* barium calcium rhenium oxide (BaCaRe2O8) (R-3, #148): ML-r²SCAN elastic constant C$_{12}$ 42 GPa
* BiO$_{16}$Pd$_{7}$Sc$_{4}$ (Pmmm): ML-HSE06 estimated band gap including spin-orbit coupling 0.15 eV
* Ga$_{39}$Ru$_{40}$W (I4/m): ML-r²SCAN energy of cohesion 4.90 eV atom⁻¹
* GeO$_{6}$TeZn (P$\bar{3}$1c): ML-r²SCAN estimated minimum direct band gap 2.80 eV
* AcAgBa$_{2}$F$_{8}$ (I$\bar{4}$m2): ML-r2SCAN shifted to the HSE06 gap Abbe value 83
* Ga$_{2}$MgPd$_{3}$ (P$\bar{3}$m1): ML-r²SCAN lowest volume plasmon energy E$_{p}$ 14.7 eV
* SrCo3Fe8O16 (Cm), neutral O vacancy: ML-r2SCAN+U change in total cell magnetization due to one vacancy -0.121 μ_B
* IrNiPdV (I$\bar{4}$m2): ML-r²SCAN percentage of solar radiation absorbed by an opaque slab 31.8 %